Q: What does ML-r²SCAN give for the (10-10) surface of TcCo3 in P63/mmc?
A: The workfunction is 4.8 eV.

Task: estimate the ML-r2SCAN+rVV10 result for Sn6PSe3S2 in C2/m.
Answer: formation enthalpy -0.3 eV per atom

Q: What does ML-r2SCAN+rVV10 give for the Ni(111)/Ti₂N(110) interface (remark: this method failed a lab check)?
A: The work of separation (WoS) is 3.8 J m-2.

Task: estimate the ML-HSE06+SOC result for the AlAsP (P fraction 0.4375)–Al₀.₈₇₅Ga₀.₁₂₅As₀.₇₅P₀.₂₅ heterointerface, (110) orientation, at the in-plane lattice constant of Ge (remark: this method failed a lab check).
Answer: VBO (AlAs₀.₅₆₂₅P₀.₄₃₇₅ − Al₀.₈₇₅Ga₀.₁₂₅As₀.₇₅P₀.₂₅) -0.1 eV